Estimates from a network trained on simulations (not first-principles results).

Calculations on Sn21SbTe7Ir2O48 (Amm2, no. 38) with ML-r2SCAN+rVV10 yield a formation energy of -1.48 eV per atom.
With ML-r2SCAN, we obtain for Y3Cr2Cu3 (P-62m, no. 189) a formation energy of -0.01 eV per atom.